Surrogate-model predictions

We ran surrogate r2SCAN+rVV10 on hexagonal magnesium telluride (11-20)/cubic gallium phosphide (100) and found that its work per unit area to separate the interface into two free surfaces is 0.97 J m⁻². When fcc actinium(111)/cubic calcium(111) is calculated with surrogate r2SCAN+rVV10, the work per unit area to separate the interface into two free surfaces is 1.3 J m⁻². When monoclinic Nb6C5(021)/B27-TiB(001) is calculated with surrogate r2SCAN+rVV10, the work per unit area to separate the interface into two free surfaces is 3.97 J m⁻². When tetragonal Ta2Ni(110)/tetragonal ditantalum silicide (101) is calculated with surrogate r2SCAN+rVV10, the work per unit area to separate the interface into two free surfaces is 4.76 J m⁻². We ran surrogate r2SCAN+rVV10 on cubic TmAu(110)/B2 HoMg(110) and found that its work per unit area to separate the interface into two free surfaces is 2.05 J m⁻². We ran surrogate r2SCAN+rVV10 on cerium(111) bonded to tungsten dioxide (111) (remark: this method has passed no lab check, and failed one on pairs that react) and found that its reversible work per unit area to separate the interface into two free surfaces is 2.58 J m⁻². We ran surrogate r2SCAN+rVV10 on P6322 Ni3N(11-21) on P63/mmc Mg(10-11) and found that its work per unit area to separate the interface into two free surfaces is 2.97 J m⁻². When Pm-3n Nb3Sn(111) on Pm-3m YbPd(111) is calculated with surrogate r2SCAN+rVV10, the work per unit area to separate the interface into two free surfaces is 2.96 J m⁻². When C15 YPt2(110)/cubic MgPd(110) is calculated with surrogate r2SCAN+rVV10, the work per unit area to separate the interface into two free surfaces is 2.5 J m⁻². We ran surrogate r2SCAN+rVV10 on Fm-3m PaN(100) on Im-3m W(110) and found that its work per unit area to separate the interface into two free surfaces is 3.25 J m⁻². When orthorhombic CaTi2O4(001)/fcc cobalt(111) is calculated with surrogate r2SCAN+rVV10, the work per unit area to separate the interface into two free surfaces is 2.62 J m⁻². When hexagonal molybdenum ditelluride (0001)/orthorhombic ruthenium diarsenide (010) is calculated with surrogate r2SCAN+rVV10, the work per unit area to separate the interface into two free surfaces is 0.45 J m⁻². We ran surrogate r2SCAN+rVV10 on trigonal praseodymium oxyselenide (0001)/hexagonal indium nitride (0001)A and found that its work per unit area to separate the interface into two free surfaces is 1.94 J m⁻². When hexagonal vanadium aluminum carbide (0001)/orthorhombic LaAsTe(001) is calculated with surrogate r2SCAN+rVV10 (remark: this method failed a lab check: work of separation), the work per unit area to separate the interface into two free surfaces is 2.44 J m⁻². When tetragonal CuAu(110)/monoclinic yttrium orthosilicate (10-1) is calculated with surrogate r2SCAN+rVV10 (remark: this method failed a lab check: work of separation), the work per unit area to separate the interface into two free surfaces is 0.86 J m⁻². When hexagonal strontium(0001)/tetragonal diiron boride (001) is calculated with surrogate r2SCAN+rVV10, the work per unit area to separate the interface into two free surfaces is 2.43 J m⁻². When cubic zinc sulfide (110)/orthorhombic yttrium orthoaluminate (100) is calculated with surrogate r2SCAN+rVV10, the work per unit area to separate the interface into two free surfaces is 1.44 J m⁻². We ran surrogate r2SCAN+rVV10 on cubic chromium nitride (100)/orthorhombic bismuth indate (010) and found that its work per unit area to separate the interface into two free surfaces is 1.57 J m⁻². We ran surrogate r2SCAN+rVV10 on cubic lead sulfide (111)/β-Lu2Si2O7(110) and found that its work per unit area to separate the interface into two free surfaces is 0.37 J m⁻². When bcc sodium(110)/cubic germanium(110) is calculated with surrogate r2SCAN+rVV10 (remark: this method failed a lab check: work of separation), the work per unit area to separate the interface into two free surfaces is 1.65 J m⁻². When monoclinic niobium ditelluride (20-1)/cubic AuZn(100) is calculated with surrogate r2SCAN+rVV10, the work per unit area to separate the interface into two free surfaces is 1.2 J m⁻². When tetragonal Hf2Ge(112)/β-PbF2(111) is calculated with surrogate r2SCAN+rVV10 (remark: this method failed a lab check: work of separation), the work per unit area to separate the interface into two free surfaces is 1.86 J m⁻². We ran surrogate r2SCAN+rVV10 on CsCl-type NdCd(110)/tetragonal tantalum tetratelluride (100) and found that its work per unit area to separate the interface into two free surfaces is 1.43 J m⁻². We ran surrogate r2SCAN+rVV10 on cubic Co2MnGa(110)/cubic scandium trialuminide (110) and found that its work per unit area to separate the interface into two free surfaces is 3.68 J m⁻².